- Al2O3–Li2O–SiO2 glass (33.1 mol% Al2O3, 24.4 mol% Li2O, 42.5 mol% SiO2): ML-r2SCAN+rVV10 (remark: a learned potential made the glass) Young's modulus 93 GPa
- HfO2–TiO2–Nb2O5 glass (44.3 mol% HfO2, 42 mol% TiO2, 13.6 mol% Nb2O5): ML-r2SCAN+rVV10 (remark: a learned potential made the glass) Young's modulus 118 GPa
- glassy Nb72Ga23Sb5 (at.%): ML-r2SCAN+rVV10 (remark: a learned potential made the glass) Young's modulus 129 GPa
- HfO2–ZnO glass (54 mol% HfO2, 46 mol% ZnO): ML-r2SCAN+rVV10 (remark: a learned potential made the glass) Young's modulus 122 GPa
- amorphous Co71B18P6Ta5: ML-r2SCAN (remark: a learned potential made the glass; the modulus is about 15% above a fully relaxed glass's) Young's modulus 184 GPa
- amorphous Si60Ge19P11B10 oxide: ML-r2SCAN+rVV10 (remark: a learned potential made the glass) Young's modulus 56 GPa
- glassy Ta70Zn7B15C8 (at.%): ML-r2SCAN (remark: a learned potential made the glass; the modulus is about 15% above a fully relaxed glass's) Young's modulus 192 GPa
- La2O3–PbO glass (55 mol% La2O3, 45 mol% PbO): ML-r2SCAN+rVV10 (remark: a learned potential made the glass) Young's modulus 55 GPa